These notes report only estimates from a machine-learned model of what the named methods would give, not calculations or measurements. Some random noise has been added.

ML-hybrid DFT (HSE06) interstitial-to-cluster binding energy for a single Mn interstitial added to a monovacancy with three N substituted in its first shell in Ge (remark: all defects neutral): 2.1 eV.
We report the ML-hybrid DFT (HSE06) binding energy (positive if they attract) (between neutral defects) for the (Au_Si–Zn_i) defect complex in zincblende SiGe (ordered alloy) as 1.7 eV.
For the binding energy (> 0 is attractive) for neutral pair from neutral constituents of a defect pair of a substitutional Be impurity and a substitutional Cr impurity (BeSi–CrSi) in diamond cubic Si (Fd-3m), ML-hybrid DFT (HSE06) yields 0.66 eV.
For the pair binding energy (positive if bound) for neutral defects for the Mg_{Ge}-B_{i} complex in zinc-blende SiGe (atomically ordered alloy), the ML-hybrid DFT (HSE06) value is 4.2 eV.
Evaluating the binding energy of the complex (neutral defects, isolated defects minus complex) for O on Si's site next to W on Si's site in diamond cubic Si (Fd-3m) with ML-hybrid DFT (HSE06) gives 2.7 eV.
With exchange and correlation described by ML-hybrid DFT (HSE06), the neutral-interstitial binding energy for one Au atom in an interstitial position added to a cluster of three S substituted next to a vacancy in diamond-cubic Ge is 2.8 eV.
Using ML-hybrid DFT (HSE06), we find that the binding energy of the complex (neutral pair from neutral constituents, > 0 is attractive) for a defect pair of a substitutional Ag atom and a Cu interstitial defect (Ag<sub>Ge</sub>–Cu<sub>i</sub>) in Ge (germanium) is 1.0 eV.
Method: ML-hybrid DFT (HSE06); property: trap binding energy (last interstitial only, all species neutral, positive if trapped); structure: an extra Zn atom between lattice sites attached to a vacancy decorated with three N on adjacent substitutional sites in germanium; value: 2.8 eV.
Entry for a monovacancy with three Sn substituted in its first shell in diamond cubic Si (Fd3̄m, cubic) with a single Mn interstitial attached: ML-hybrid DFT (HSE06) sequential binding energy (energy with which the preformed neutral cluster holds one further neutral interstitial) = 2.1 eV.
At the ML-hybrid DFT (HSE06) level, the vacancy-dopant cluster binding energy (amount by which the neutral cluster lies below all its isolated neutral parts) for the vacancy-centred ZnSnV cluster in α-Ge is 1.96 eV.
The ML-hybrid DFT (HSE06) data give the binding energy E_b for neutral defects (> 0 is attractive) for the (W_Ge + Sr_Si) complex in zinc-blende SiGe (long-range-ordered alloy) as 1.8 eV.
Question: For the carbon-zinc pair (C_i–Zn_i) in diamond-cubic germanium, what is the binding energy of the complex for neutral pair from neutral constituents (positive means attraction) in ML-hybrid DFT (HSE06)? Answer: about 1.9 eV.
Turning to a vacancy of Si next to interstitial Co in diamond cubic Si (Fd-3m), the ML-hybrid DFT (HSE06) binding energy Eb for neutral defects (isolated defects minus complex) amounts to 3.72 eV.
Here the Eb for neutral defects (positive if bound) for a defect pair of a Ga substitutional and a Zn substitutional in diamond-cubic Ge is given by ML-hybrid DFT (HSE06) as -0.26 eV.
If ML-hybrid DFT (HSE06) is used for Li on Si's site next to interstitial Co in diamond cubic Si (Fd-3m), the resulting complex binding energy (energy cost of separating the pair) for neutral pair from neutral constituents is about 2.4 eV.
